# Surrogate-model predictions for materials that may not exist

According to ML-r²SCAN, Al2 Ru3 Ti1 in P4/mmm, tetragonal has a stiffness coefficient c11 of 385 GPa.